Ca6NbInCuPd9 (R-3m)
functional: ML-r²SCAN
C44: 24.5 GPa

orthorhombic HfCrTe3Se (Immm, No. 71)
functional: ML-r²SCAN
C44: 12.9 GPa

orthorhombic Y2V2CoPd2Ru (Pmmm, No. 47)
functional: ML-r²SCAN
C44: 48.8 GPa

GdCr2Ge2C (P4/mmm)
functional: ML-r²SCAN
C44: 79.8 GPa

monoclinic Ti12ZnIn2Ag10Sn5 (Cm, No. 8)
functional: ML-r²SCAN
C44: 53.5 GPa

NaSr4Al2B8O18Cl3 (P42nm)
functional: ML-r²SCAN
C44: 30.2 GPa

rhombohedral CrRuF6 (R-3, No. 148)
functional: ML-r²SCAN
C44: 61.5 GPa

hexagonal ScMn6InSb5 (P-6m2, No. 187)
functional: ML-r²SCAN
C44: 34.5 GPa

trigonal BaLaBi4Au4 (P-3m1, No. 164)
functional: ML-r²SCAN
C44: 18.3 GPa

trigonal Rh2PdB (P-3m1, No. 164)
functional: ML-r²SCAN
C44: 46.0 GPa

LaHfFe2 (I4/mmm)
functional: ML-r²SCAN
C44: 18.0 GPa

YbPtPd (P-62m)
functional: ML-r²SCAN
C44: 49.3 GPa